| Compound | Space group | Functional | Predicted electronic band gap [eV] |
|---|---|---|---|
| monoclinic AgRhCo2F8 (silver rhodium cobalt fluoride) | P2/c | ML-HSE06 | 3.2 |
| tetragonal Hf2ZrAu4Sn4 intermetallic | I-42m | ML-HSE06 | 0.7 |
| trigonal NaCa3Mg8P7Se | P3m1 | ML-HSE06 | 2.1 |
| SrAgTeF | P4/nmm | ML-HSE06 | 2.3 |
| monoclinic NiTeO4 | C2/c | ML-HSE06 | 3.1 |
| triclinic CaInGa3P11N23 | P1 | ML-HSE06 | 4.1 |
| RaSc2ZnS5 | I4/mcm | ML-HSE06 | 2.0 |
| rhombohedral Y2Bi12ScIrO24 | R-3 | ML-HSE06 | 2.5 |
| CaGe3Te4 | Pc | ML-HSE06 | 1.0 |
| orthorhombic CsLiMnO2 (cesium lithium manganese oxide) | Cccm | ML-HSE06 | 3.4 |
| rhombohedral ZnSnSbP | R3m | ML-HSE06 | 0.1 |
| orthorhombic WOsAl6 intermetallic | Cmmm | ML-HSE06 | 0.1 |
| trigonal C23H19N3S2 | P3m1 | ML-HSE06 | 3.3 |
| monoclinic ordered Zr1.5Ti4.5Ga4C | P2/m | ML-HSE06 | 0.0 |
| hexagonal SrNb4O11 (strontium niobium oxide) | P6322 | ML-HSE06 | 4.2 |
| LaAcO2Te | P3m1 | ML-G0W0 with spin-orbit coupling | 2.9 |